Learned estimates of DFT results for materials that may not exist (not simulated directly):

* orthorhombic Cu$_{5}$Nb$_{2}$ (Cccm, No. 66): ML-r²SCAN lowest plasmon energy 15 eV
* orthorhombic Ca$_{3}$Rh$_{2}$P$_{3}$ (Cmcm, No. 63): ML-r²SCAN lowest plasmon energy 16 eV
* tetragonal NbNiAgZn (P4mm, No. 99): ML-r²SCAN lowest plasmon energy 13 eV
* tetragonal Cr$_{7}$Ni$_{6}$Pd$_{7}$ (I4$_{1}$/amd, No. 141): ML-r²SCAN lowest plasmon energy 10 eV